Predictions of a model fitted to DFT for known or invented materials (not simulated directly).

Within ML-HSE06+SOC, the junction between Si0.09375Ge0.90625 and Ge0.875Sn0.125 on Ge(001) (remark: this method failed a lab check) is found to have a valence band discontinuity ΔEv (positive if higher in Si0.09375Ge0.90625) of -0.32 eV.
A phosphorus-on-oxygen substitution (P(O)) in Ca3PbO4 [P21/m] was studied in an ML model of the study of a defect (r²SCAN, against HSE06's band edges, with one trapped carrier's self-interaction removed) (remark: further charges may be stable), where its ΔEf of the defect at midgap under optimal growth conditions for its formation equals 5.70 eV.
Within ML-HSE06, a (100)-oriented surface of KMg2ScO4 [P2/m] (from the bulk band edges) is found to have a VBM depth below vacuum of 4.29 eV.
a-Te37Ge31Sn21W11 was studied in ML-r2SCAN (remark: a learned potential made the glass), where its εs equals 33.3.
Within ML-r2SCAN, a (001)-oriented surface of Ti3BiSe2 [Pmm2] is found to have a surface energy of 0.46 J/m2.
Within ML-r2SCAN, Ta2Cu14Ge5 [Pm-3] is found to have a ρ(300 K) of 47 micro-ohm cm.
Within ML-r2SCAN, a (0001)-oriented surface of TiMo2ZnC2 [P63/mmc] is found to have a surface energy of 1.95 J/m2.
A (101)-oriented surface of ZrReN2 [Pnma] was studied in ML-PBEsol, where its E_vac − EF equals 3.36 eV.